formula  space group  system  theory  remark  result
Ba3Si2Ag6PtF24  P31m, trigonal  -  ML-DFT-HSE06  -  predicted band gap 3.65 eV
Au4Pt5  I4/mmm  (103) surface  ML-DFT-r2SCAN  -  work function 5.36 eV
monolayer SnO on CuZn(110)  -  -  ML-r2SCAN+rVV10  -  unrelaxed work of separation 0.91 J/m²
BaMg5Y2  Immm  -  ML-DFT-r2SCAN  -  plasma energy in r2SCAN 2.93 eV
SrNiP2S7  P21/c  neutral Ni vacancy, Ni-rich  ML-r2SCAN+U  -  formation energy 2.17 eV
CaPt5Sb2  Immm  -  ML-r2SCAN+rVV10  -  predicted band gap 0.00 eV
SrLu4SiGeSe4  P4/mmm, tetragonal  neutral vacant Sr site (Va_{Sr}), Sr-rich  ML-r2SCAN+rVV10  -  formation energy 3.21 eV
half-Heusler MnPtSb  -  -  ML-DFT-PBEsol  -  resistivity at 300 K 13.4 μΩ cm
La0.76Pb0.21Al0.03O0.38N0.676 glass  -  -  ML-r2SCAN with HSE06's shift  a learned potential made the glass; this method failed a lab check  predicted Tauc gap 2.29 eV
ruthenium diboride (210) covered by nickel(111)  -  -  ML-r2SCAN+rVV10  this method failed a lab check  work of separation 3.92 J/m²
lithium oxide (110) covered by osmium(0001)  -  -  ML-r2SCAN+rVV10  this method failed a lab check  work of separation 1.28 J/m²
Ta2NTe2  P-3c1, trigonal  -  ML-rev-vdW-DF2  -  predicted band gap 0.00 eV
gallium arsenide/In0.5Al0.5As0.1875P0.8125 heterojunction (substrate: In0.5625Ga0.4375P(001))  -  -  ML-HSE06 with spin–orbit coupling  this method failed a lab check  hole barrier from the first layer into the second 0.65 eV
MgIr2/indium phosphide (100) Schottky contact  -  -  ML-DFT-r2SCAN  -  interface energy 0.36 J/m²
Li6V3BiTeO16  P4, tetragonal  -  ML-DFT-r2SCAN  -  static dielectric constant 14.9
Cs2Li2NpTe4  C2/m  Cs and Np on each other's sites, charge: 0  ML-DFT-r2SCAN  -  energy to exchange two nearby atoms 2.49 eV